Estimates from a network trained on simulations for materials that may not exist (not simulated directly):

compound	space group	method	remark	highest optical phonon frequency at Γ [cm-1]
RaF2	#62	ML-r²SCAN	without LO-TO splitting	291